Surrogate-model predictions

Formula  Symmetry  Case  Functional  Migration barrier [eV]
SiC  P6<sub>3</sub>mc  Mn<sub>i</sub> diffusion, 4H, +2 charge state  ML-predicted HSE06 hybrid DFT  2.94